Mg5VN5 (Pbcm), S on Mg's site, in the growth that favours it most / ML-r²SCAN+rVV10 with HSE06 band edges (remark: further charges may be stable) / formation energy with Fermi level in mid gap: 3.75 eV
Na2Ir2SnO6 (C2/m) / ML-HSE06 / predicted band gap: 3.14 eV